Calculated results with some random noise added

α-Al2O3 in R-3c, Mg on Al's site next to a vacancy of O by approximate DFT-HSE06 -> (0/+1) thermodynamic transition level above the valence band edge 3.67 eV
monoclinic hafnium(IV) oxide, vacancy–W defect pair (V_O–W_Hf) by approximate DFT-HSE06 -> (+2/+3) thermodynamic transition level above the valence band edge 2.89 eV